According to ML-r2SCAN with HSE06 band edges, Ba on F's site in BaTi2F10 (C2/c) (remark: further charges may be stable) has a transition level above valence band (+1/0) of 5.19 eV. At the ML-DFT-r2SCAN level, KCrP2Se7 (C2, no. 5) shows a mean electron effective mass of 1.58 m_e. At the ML-DFT-HSE06 level, Zn2SiO4 (P4122, no. 91) shows a predicted band gap of 4.62 eV. At the ML-r2SCAN+rVV10 with HSE06 band edges level, monolayer ZrS3 contacted by Sb (01-12) (remark: this method failed a lab check) shows an electron barrier of 0.12 eV. At the ML-DFT-r2SCAN level, Ru2GaSb (Fm-3m, no. 225) shows a shear modulus of 75 GPa. According to an ML model of a dielectric-dependent hybrid + spin-orbit coupling, the β-Ga0.5Al1.5O3–β-Al1.25In0.5Ga0.25O3 heterointerface, pseudomorphic on β-AlIn0.25Ga0.75O3(−201) (remark: this method failed a lab check) has an electron barrier from the first layer into the second of -0.61 eV. At the ML-r2SCAN+rVV10 level, Fm-3m CaSe(100) on Cmc21 MoP2(021) (remark: this method failed a lab check) shows a work of separation of 0.57 J/m². At the ML-DFT-HSE06 level, Cu3Au2Zn2 (C2/m) shows a predicted band gap of 0.00 eV. At the ML-r2SCAN+rVV10 level, BaPdScTe3 (P21/m, no. 11) shows a bulk modulus of 41.5 GPa. According to ML-r2SCAN+rVV10 with HSE06 band edges, a Rh (111)/BaWO4 (001) stack has an electron barrier of 2.36 eV. According to ML-r2SCAN+rVV10, quasi-harmonic to first order, O (P3121, no. 152) has a mean linear thermal expansion at 300 K by r2SCAN of 26.0 10⁻⁶/K. According to ML-r2SCAN and r2SCAN+rVV10, V2O5 (Pmmn) has a static dielectric constant of 17.5. At the ML-DFT-r2SCAN level, the LaGe2(10-14) surface (R-3m, no. 166) shows a work function of 3.69 eV. According to ML-r2SCAN+rVV10 with HSE06 band edges, a Zr (0001)/SnO (001) stack has an electron barrier of -0.20 eV. At the ML model of the study of adsorption in HSE06+D4 (starting from r2SCAN+rVV10's structures) level, the (010) surface of K2RbAlAs2 (Ibam) shows an adsorption energy of C by HSE06+D4 of 4.72 eV. At the ML-r2SCAN+rVV10 level, La8BiTa5 (Cm) shows a plasma frequency of 1.76 eV. According to ML-r2SCAN+rVV10 with HSE06 band edges, the cubic Co2MnSi (111)/trigonal CaMg2N2 (10-11) interface (remark: this method failed a lab check) has an electron barrier of 1.42 eV. According to ML-DFT-r2SCAN, KInSnP2 (R3m, no. 160) (temperature: 300) has a mean lattice thermal conductivity with one isotope of each element at 300 K by the Boltzmann equation in r2SCAN of 5.2 W/(m K). According to ML-DFT (LDA), Ag12ZnAl6 (R-3) has a predicted band gap of 0.00 eV. According to ML-DFT-r2SCAN, the ScHfBi(1 0 1) surface (C2/m, no. 12) has a work function of 3.73 eV. According to ML-r2SCAN with HSE06 band edges, Rh2Sn on In2AsP(001) (remark: this method failed a lab check) has an electron barrier of 0.04 eV. At the ML-DFT-r2SCAN level, Zr6Sc2TiN9 (I4/mmm, no. 139) shows a phonon-limited resistivity at 300 K of 20.8 μΩ cm. According to ML-r2SCAN+rVV10 with HSE06 band edges, the L10 NbIr (110)/hexagonal ZnO (10-10) [4H polytype] interface (remark: this method failed a lab check) has an electron barrier of -0.05 eV. According to ML-r2SCAN+rVV10, monolayer SnS2 on ZrN(100) has a unrelaxed work of separation of 2.96 J/m². At the ML-DFT-r2SCAN level, Pd9Si3B (P-3m1, no. 164) shows a bulk modulus of 178 GPa. At the ML-DFT-r2SCAN level, WMo2Ni3Pd3 (Pbcm) shows a predicted band gap of 0.00 eV. According to ML-DFT-r2SCAN, amorphous SiO2/HfO2 with a mixed-oxide dipole layer (75% Na, 25% Sn) (remark: a learned potential made the glass; this method failed a lab check; the HfO2 is largely crystalline) has a threshold shift of -1.262 V. According to ML-DFT-r2SCAN, the TlSn–amorphous SiO2 interface (remark: a learned potential made the glass) has a unrelaxed work of separation of 0.04 J/m². At the ML-DFT-HSE06 level, an oxygen self-interstitial (O_i) in BiInO3 (P-1, no. 2) (remark: further charges may be stable) shows a transition level above valence band (+1/0) of 0.67 eV. According to ML-DFT-r2SCAN, RbSb2Th6Cu14Te2 (R-3m, no. 166) has a predicted band gap of 0.00 eV. At the ML-r2SCAN with HSE06 band edges level, cobalt on the aluminum site (Co_Al) in CoGaAl2O6 (Cm, no. 8) (in the growth that favours it most) (remark: further charges may be stable) shows a formation energy with Fermi level in mid gap of 0.39 eV. At the ML-r2SCAN+rVV10 level, Ba8Ag3Mg (R-3m) shows a bulk modulus of 12.5 GPa.